formula	method	remark	effective work function [eV]
film of Ni3Fe on a-HfO2	ML-r2SCAN	a learned potential made the glass; this method failed a lab check	4.3
largely disordered LuNb on amorphous HfO2 with 7 O/nm² between them	ML-r2SCAN	a learned potential made the glass; this method failed a lab check	3.4